{"formula": "Be2Mg4B9N21", "sg": "No. 148", "xc": "ML-r²SCAN+rVV10", "hole effective mass [m₀]": 2.84}
{"formula": "AlxGa1−xAs (x = 0.6875)–In0.0625Al0.375Ga0.5625As0.125P0.875 heterointerface, coherently strained to (001)-oriented GaP", "xc": "ML-HSE06 with spin–orbit coupling", "remark": "this method failed a lab check", "valence band offset (Al0.6875Ga0.3125As relative to In0.0625Al0.375Ga0.5625As0.125P0.875) [eV]": 0.38}
{"formula": "HfTaN3", "sg": "R3c", "case": "(10-14) surface", "xc": "ML-r²SCAN", "ionization energy [eV]": 5.48}
{"formula": "a-B0.714N0.286:H (37 at.% H, mass density 1.816 g cm⁻³)", "xc": "ML-r²SCAN+rVV10", "remark": "a learned potential made the glass", "Young's modulus (Y) [GPa]": 126}
{"formula": "KSb4F13", "sg": "No. 87", "xc": "ML-HSE06", "estimated VBM–CBM gap [eV]": 6.09}
{"formula": "a-Si27.8Mg7.7Sc3.1O48.5N12.9", "xc": "ML-r²SCAN", "remark": "a learned potential made the glass", "formation energy [eV atom⁻¹]": -2.53}
{"formula": "Ba3CdO4 (barium cadmium oxide)", "sg": "No. 65", "case": "(201)-oriented surface", "xc": "ML-r²SCAN", "ionization energy [eV]": 3.28}
{"formula": "a-Hf23.9Lu6Al5.3O64.8", "xc": "ML-r²SCAN+rVV10", "remark": "a learned potential made the glass", "formation energy [eV atom⁻¹]": -3.68}